Within an ML model of the study of a defect (r2SCAN+rVV10, against HSE06's band edges), interstitial H in BaAgTeF [R-3m] (remark: further charges may be stable) is found to have a defect's formation energy in mid-gap, under the growth that favours it of 1.69 eV.
Ge vacancy in BeAlGeN3 [Cc] (in the growth that favours it most) was studied in ML-r2SCAN with HSE06 band edges (remark: further charges may be stable), where its formation energy with Fermi level in mid gap equals 6.87 eV.